## H14C5S2N3O15 (Pca21)
ML-r2SCAN+rVV10 results
CBM effective mass: 13.6 m₀